# Machine-learning estimates for materials that may not exist

ML-r2SCAN+rVV10 with HSE06 band edges gives TmIn3(110) deposited on Sr3GeO(100) (remark: this method failed a lab check; 4f levels left out) an n-SBH of 0.61 eV.